TlSn(SO4)2 (space group R-3); ML-r2SCAN; high-frequency dielectric constant ε_∞: 3.3
BaSrY2V2O10 (space group P4/mmm); ML-HSE06; high-frequency dielectric constant ε_∞: 3.8
Na2GaAlS4 (space group I-4); ML-r2SCAN; high-frequency dielectric constant ε_∞: 4.0
Ca2PdWO6 (space group C2/m); ML-HSE06; high-frequency dielectric constant ε_∞: 4.7
RbFeCrF6 (space group C2); ML-HSE06; high-frequency dielectric constant ε_∞: 2.1
Sr3CaY2O11 (space group Fd-3m); ML-r2SCAN; high-frequency dielectric constant ε_∞: 3.3
Sr3Ni2O6 (space group R-3c); ML-r2SCAN+U and HSE06; high-frequency dielectric constant ε_∞: 4.6
Ba10Sr2MgTe15 (space group P1); ML-HSE06; high-frequency dielectric constant ε_∞: 6.2
SbPO3 (space group R3c); ML-r2SCAN; r2SCAN electronic dielectric constant: 3.5
Cs4LiNb5O15 (space group R-3); ML-r2SCANh; high-frequency dielectric constant ε_∞: 3.6
YGaO2S (space group P4mm); ML-r2SCAN; high-frequency dielectric constant ε_∞: 4.6
Zr7GeO16 (space group P1); ML-r2SCAN; high-frequency dielectric constant ε_∞: 4.8
Ba2HfMoO6 (space group I4/mmm); ML-r2SCAN+U and HSE06; high-frequency dielectric constant ε_∞: 4.9
SnCo3S4 (space group R3); ML-r2SCANh; high-frequency dielectric constant ε_∞: 13
SnFe(ScO3)F2 (space group P6_3/m); ML-r2SCAN; r2SCAN electronic dielectric constant: 4.7
Sr2ZnO3 (space group Fmm2); ML-HSE06; high-frequency dielectric constant ε_∞: 3.5
NaFeSe2 (space group P3m1); ML-r2SCAN and r2SCAN+rVV10; high-frequency dielectric constant ε_∞: 7.6
RaMg3NiO5 (space group I-4); ML-HSE06, on the structure from r2SCAN+U; high-frequency dielectric constant ε_∞: 3.4
Zn2AlMoO6 (space group P2_1/c); ML-HSE06; high-frequency dielectric constant ε_∞: 5.0
K3Ca2RhO6 (space group C2/m); ML-r2SCAN; high-frequency dielectric constant ε_∞: 5.3
Ca2AlRhO5 (space group Pnma); ML-HSE06; high-frequency dielectric constant ε_∞: 4.2
ZnAl2GeN4 (space group Pc); ML-r2SCAN; r2SCAN electronic dielectric constant: 4.7
boron monoselenide (BSe) (space group R-3m); ML-HSE06; high-frequency dielectric constant ε_∞: 6.6
Y2MnNbSnO8 (space group P-62c); ML-r2SCAN+U and HSE06; high-frequency dielectric constant ε_∞: 4.6